Machine-learning estimates, not calculations

monoclinic HfO2, complex of one Cu atom in an interstitial position and the Li_Hf substitutional defect at nearest-neighbour separation by ML-predicted HSE06 -> binding energy evaluated at the host's own trapped hole's level 0.36 eV